# Estimates from a network trained on simulations for materials that may not exist (not first-principles results)

With ML-r²SCAN, we obtain for HfTh2Ca3P6 (C2/m) a non-SOC r2SCAN band gap of 0.39 eV.

Calculations on W2ScN5 (Cmcm) (T/K = 300) with ML-r²SCAN yield a C_V of 2.30 MJ/(m³ K).

With ML-r²SCAN, we obtain for NiTm2Ge6 (Cmce) a λ × ρ_0 of 24.7 ×10⁻¹⁶ Ω m².

Calculations on Sr2HgZrTe5 (Cmc21) with ML-HSE06 yield an electronic contribution to the polarizability of 51.4 Å³ per formula unit.

With ML-r2SCAN + spin-orbit coupling, we obtain for ZnLiF3 (C2/c) a spin splitting Δ_CB of 0.0 meV.

Calculations on Ba3Sn2P4 (R3) (at 300 K) with ML-r2SCAN+rVV10 yield a four-phonon percentage of the total scattering rate of heat-carrying phonons of 5.79.

With ML-r²SCAN, we obtain for Fe2RbO (I41/amd) a magnetic moment per atom of 0.000 μ_B/atom.

With ML-r2SCAN+rVV10, we obtain for Al2TeSb (I-42d) a mass-specific isochoric heat capacity at 298 K of 0.304 J g⁻¹ K⁻¹.